# Approximate values from a learned model

[ML-r2SCAN] Mg3CoAg2In3 (P-62m): interband ε2 (3 eV) = 14.8
[ML-r2SCAN+U] CoF₆Li₃ (P-42₁c, No. 114), 300 K: median lifetime (heat carriers) = 3.68 ps
[ML-r2SCAN] AuCu₃Y₂ (R-3m, No. 166): resistivity times mean free path = 12.2 ×10⁻¹⁶ Ω m²
[ML-r2SCAN] B₆Ir₅Ni₃RhSr₃ (P-6m2, No. 187): sunlight absorbed by an opaque piece = 46.4 %
[ML-r2SCAN+rVV10] BiSc₂Se₆Tl₃ (I4/mmm, No. 139): formation energy with spin-orbit coupling = -1.03 eV/atom
[ML-r2SCAN] GaNiRuV (R-3m, No. 166): volume = 12.8 Å³ per atom
[ML-r2SCAN] AlFeGe₂(111) surface (Cmcm, No. 63): tensile surface stress averaged over directions = 1.15 N/m
[ML-r2SCAN] SrY4Ru5 (Pm): daylight through a 10 nm film = 26.9 %